Approximate values from a learned model for possibly hypothetical materials

Crystal	Space group	Case	Functional	Remark	Result
monoclinic HfZr5N6	C2/m, No. 12	(010) surface	ML-DFT-r2SCAN	-	workfunction 2.6 eV
ZnWO4 (010)/NiF2 (100) interface	-	-	ML-r2SCAN+rVV10 with HSE06 band edges	-	valence band step from NiF2 to ZnWO4 0.4 eV
Ba2Pb(MnO4)2	R-3m	(01-15) surface	ML-DFT-PBEsol	-	ionisation energy 5.4 eV
hexagonal La3MgAlO7	P6_3, No. 173	-	ML-DFT-HSE06	-	predicted energy band gap 5.5 eV
CdGa4P4Se	Cm	-	ML-r2SCANh	-	ε(0) 11
Nb2C	Fd-3m	-	ML-DFT-r2SCAN	-	shear elastic modulus 99 GPa
interface of Zn0.0625Cd0.9375Se with Hg0.4375Cd0.125Mg0.4375Se, (110) orientation, at the in-plane lattice constant of ZnTe	-	-	ML-HSE06 with spin–orbit coupling	this method failed a lab check	conduction band step from Zn0.0625Cd0.9375Se to Hg0.4375Cd0.125Mg0.4375Se -0.1 eV
amorphous Si0.61Ti0.23Y0.16O1.92	-	-	an ML model of a learned potential	-	mass density ρ_m 3.0 g/cm³